| Compound | Symmetry | Method | Result |
|---|---|---|---|
| Ra(PF<sub>6</sub>)F | P-1 | ML-HSE | electronic permittivity 2.06 |
| Zr<sub>7</sub>As<sub>8</sub>(130) surface | Cmcm | ML-r²SCAN | surface energy 0.95 J/m² |